Estimates, from a fitted model

Columns: ML-estimated bulk modulus K [GPa]; ML-estimated Debye temperature θ_D [K]
CePt3Zr = 131, 208
Fe1.24Cu0.76GeO4 = 151, 493
I0.2Cl0.8 = 8.6, 135
Cr12Mn3Co = 180, 522
CrN4 = 69, 517
Sr2Li2GaP3O12 = 75, 479
GeZr3 = 112, 283
LiGe4Sc3InAg3 = 86, 310
NaInCr4O8 = 179, 519
Nd2Al4O9 = 174, 634
Gd2Pt17 = 223, 240
MgH5 = 16.9, 497
Y0.1Sc0.9 = 55, 328
Ba0.15Sr0.85SnF4 = 33.2, 256
P4132 Ni2Mo3C0.25N0.75 = 343, 506
Nd2Ge2O7 = 133, 435